1. Na2Li2HfSiN4 (space group #74): ML-r²SCAN ε_inf 4.6
2. PdHfF8 (space group #15): ML-r2SCAN+rVV10 conduction-band effective mass 3 mₑ
3. amorphous In0.74Sn0.19Hf0.07O1.63: ML-r2SCAN+rVV10 (remark: a learned potential made the glass) formation energy -1.9 eV atom⁻¹
4. K6PuMoO9 (space group #14): ML-HSE06 predicted energy gap 2.8 eV